{"compound": "Ba3Sr4O7", "space_group": "Immm", "system": "Ba–Sr antisite pair, charge: 0", "method": "ML-r2SCAN", "E_f (close antisite pair) [eV]": -0.2}
{"compound": "Sc8As3Te4Se", "space_group": "R-3m", "system": "Sc–Te antisite pair, charge: 0", "method": "ML-r2SCAN", "E_f (close antisite pair) [eV]": 5.7}
{"compound": "Sr2Au4In3Ge", "space_group": "P-4m2", "system": "Au–Sr antisite pair, charge: 0", "method": "ML-r2SCAN", "E_f (close antisite pair) [eV]": 2.2}
{"compound": "Ag6Sn", "space_group": "R-3m", "system": "Ag–Sn antisite pair, charge: 0", "method": "ML-r2SCAN", "E_f (close antisite pair) [eV]": 0.1}
{"compound": "Nd28C2O41", "space_group": "P-3", "system": "Nd–C antisite pair, charge: 0", "method": "ML-r2SCAN", "E_f (close antisite pair) [eV]": 3.7}
{"compound": "Sr2CaNi", "space_group": "P4/mmm", "system": "Ca and Sr on each other's sites, charge: 0", "method": "ML-r2SCAN", "E_f (close antisite pair) [eV]": 0.0}
{"compound": "Pt5PdSi", "space_group": "P4/mmm", "system": "Pd–Pt antisite pair, charge: 0", "method": "ML-r2SCAN", "E_f (close antisite pair) [eV]": 0.1}
{"compound": "RuIr3Sn8", "space_group": "Pm-3m", "system": "Sn–Ru antisite pair, charge: 0", "method": "ML-r2SCAN", "E_f (close antisite pair) [eV]": 2.5}
{"compound": "LaRuAs", "space_group": "Pnma", "system": "Ru–As antisite pair, charge: 0", "method": "ML-r2SCAN", "E_f (close antisite pair) [eV]": 2.4}
{"compound": "CrIr3", "space_group": "Pm-3m", "system": "Ir–Cr antisite pair, charge: 0", "method": "ML-r2SCAN", "E_f (close antisite pair) [eV]": 1.3}
{"compound": "skutterudite RhAs3", "system": "As–Rh antisite pair, charge: 0", "method": "ML-r2SCAN", "E_f (close antisite pair) [eV]": 4.7}
{"compound": "As2Si2S", "space_group": "R-3m", "system": "As and Si on each other's sites, charge: 0", "method": "ML-r2SCAN+rVV10", "E_f (close antisite pair) [eV]": 1.4}
{"compound": "MgHfZn6", "space_group": "Amm2", "system": "Hf and Zn on each other's sites, charge: 0", "method": "ML-r2SCAN", "E_f (close antisite pair) [eV]": 1.5}
{"compound": "Te2S4", "space_group": "Cmc21", "system": "Te and S on each other's sites, charge: 0", "method": "ML-r2SCAN", "E_f (close antisite pair) [eV]": 0.5}
{"compound": "Bi2S3", "space_group": "Pnma", "system": "Bi and S on each other's sites, charge: 0", "method": "ML-r2SCAN+rVV10", "E_f (close antisite pair) [eV]": 3.0}
{"compound": "Y3Ga8", "space_group": "C2/m", "system": "Y–Ga antisite pair, charge: 0", "method": "ML-r2SCAN", "E_f (close antisite pair) [eV]": 2.9}